Values estimated by a neural network for known or invented materials (not simulated directly)

[ML-DFT (r2SCAN)] Ga2 Ir1 Sc8 (space group C2/m, monoclinic): N(EF) including spin-orbit coupling = 0.70 per eV per atom
[ML-DFT (r2SCAN)] Cu5 Rh6 (space group Immm, orthorhombic): N(EF) including spin-orbit coupling = 0.99 per eV per atom
[ML-DFT (r2SCAN)] Cu1 Sn1 Sr1 (space group P-6m2, hexagonal): N(EF) including spin-orbit coupling = 0.453 per eV per atom
[ML-DFT (r2SCAN)] Au3 Bi1 Ce3 In1 (space group P4/mmm, tetragonal): N(EF) including spin-orbit coupling = 0.73 per eV per atom
[ML-DFT (r2SCAN)] Au1 Hf1 Sr1 Zn1 (space group F-43m, cubic): N(EF) including spin-orbit coupling = 0.623 per eV per atom
[ML-r²SCAN+rVV10] Ba8 Ir2 Pd1 (space group C2/m, monoclinic): N(EF) including spin-orbit coupling = 0.69 per eV per atom
[ML-DFT (r2SCAN)] Au1 Co2 Pd3 (space group P4/mmm, tetragonal): N(EF) including spin-orbit coupling = 0.78 per eV per atom
[ML-r²SCAN+rVV10] Pd2 Sn3 Te1 (space group P-3m1, trigonal): N(EF) including spin-orbit coupling = 0.432 per eV per atom
[ML-r²SCAN+rVV10] As1 Ca1 Cl3 Eu2 (space group P4/mmm, tetragonal): N(EF) including spin-orbit coupling = 0.074 per eV per atom
[ML-DFT (r2SCAN)] Au18 Ga4 Hf6 Nb1 Pt2 (space group P4/mmm, tetragonal): N(EF) including spin-orbit coupling = 0.398 per eV per atom
[ML-DFT (r2SCAN)] Hf1 Ir2 La1 Ni1 (space group I-4m2, tetragonal): N(EF) including spin-orbit coupling = 0.541 per eV per atom
[ML-r²SCAN+rVV10] Ag2 Bi6 Cu1 Si2 Sn1 Te12 (space group P2/m, monoclinic): N(EF) including spin-orbit coupling = 0.262 per eV per atom
[ML-DFT (r2SCAN)] La2 Sb1 Zn1 (space group Fm-3m, cubic): N(EF) including spin-orbit coupling = 0.71 per eV per atom
[ML-DFT (r2SCAN)] Au20 Cu3 In10 Ni2 Sn5 (space group R-3m, rhombohedral): N(EF) including spin-orbit coupling = 0.386 per eV per atom
[ML-DFT (r2SCAN)] Hf1 Ir6 Si4 (space group P-6m2, hexagonal): N(EF) including spin-orbit coupling = 0.311 per eV per atom
[ML-DFT (r2SCAN)] Ag1 Hf1 Pt2 (space group I4/mmm, tetragonal): N(EF) including spin-orbit coupling = 0.284 per eV per atom